{"formula": "tetragonal ZnBeO2(101)", "sg": "I-42d, tetragonal", "xc": "ML-r2SCAN meta-GGA", "VBM depth below vacuum [eV]": 6.2}
{"formula": "KLiO2", "sg": "P63/mmc", "case": "(0001) surface, from the bulk band edges", "xc": "ML-r2SCAN meta-GGA", "VBM depth below vacuum [eV]": 2.0}
{"formula": "amorphous Ni48B18W34", "xc": "ML-r2SCAN meta-GGA", "remark": "a learned potential made the glass", "mass density [g/cm³]": 13.4}
{"formula": "rhombohedral SrAgMnSe3", "sg": "R3, rhombohedral", "xc": "ML-r2SCAN meta-GGA", "plasma frequency ωp [eV]": 1.2}
{"formula": "tetragonal LaSn3HgIr(110)", "sg": "P4/mmm, tetragonal", "xc": "ML-r2SCAN meta-GGA", "surface energy σ [J/m^2]": 0.7}
{"formula": "AgCd2InSe4", "sg": "I-42m", "case": "Cd on In's site", "xc": "ML-r2SCAN+rVV10 with HSE06 band edges", "remark": "further charges may be stable", "(0/-1) acceptor level above the valence band [eV]": 0.1}
{"formula": "MgO(100) (Fm-3m) grown on Bi2MgO6(110) (P4_2/mnm)", "xc": "ML-r2SCAN+rVV10", "remark": "this method failed a lab check", "work of separation W_sep [J/m^2]": 1.1}
{"formula": "MoB/InGaAs2(001) interface", "xc": "ML-r2SCAN with HSE06 band edges", "remark": "this method failed a lab check", "Schottky barrier height for electrons [eV]": 0.0}
{"formula": "tetragonal Sr2FeO3F", "sg": "P4/nmm, tetragonal", "xc": "ML-HSE06 hybrid DFT", "low-frequency dielectric constant": 17}
{"formula": "bilayer PdAsS", "xc": "ML-r2SCAN+rVV10", "remark": "this method failed a lab check", "ideal work of separation [J/m^2]": 0.46}
{"formula": "monoclinic Y2Ga9Ag5Te6As10", "sg": "P2_1/m, monoclinic", "case": "neutral tellurium vacancy, Te-rich", "xc": "ML-r2SCAN+rVV10", "ΔEf [eV]": 1.8}
{"formula": "orthorhombic CaCo2Ga3(100)", "sg": "Cmcm, orthorhombic", "xc": "an ML model of the study of adsorption in HSE06+D4 (starting from r2SCAN's structures)", "S adsorption energy (HSE06+D4) [eV]": -2.8}
{"formula": "tetragonal CaBe2N2", "sg": "I4/mcm, tetragonal", "case": "at 300 K", "xc": "ML-r2SCAN meta-GGA", "isotopically pure κph [W/mK]": 16}
{"formula": "Na3VSeO6", "sg": "P1", "xc": "ML-GW (G0W0 from r2SCAN)", "predicted bandgap energy [eV]": 5.5}
{"formula": "largely disordered ZrNb/a-Al2O3 gate stack", "xc": "ML-r2SCAN meta-GGA", "remark": "a learned potential made the glass", "work of separation with slabs frozen at the interface geometry [J/m^2]": 3.9}
{"formula": "amorphous Ge15Ga3Se82", "xc": "ML-r2SCAN+D3", "remark": "a learned potential made the glass", "predicted energy gap excluding band tails [eV]": 1.7}